Machine-learning estimates, not calculations

- monoclinic hafnium oxide, B–Nb complex (BHf–NbHf): ML-estimated HSE06 (remark: shallow levels aren't counted) trap level E_t − E_v (0/+) 0.76 eV